# Estimates from a network trained on simulations for possibly hypothetical materials (not calculations)

ML-r2SCAN+rVV10 with HSE06 band edges run on film of cubic ScNiSb(100) on cubic LiCl(100) finished: valence offset (film less substrate) = 5.09 eV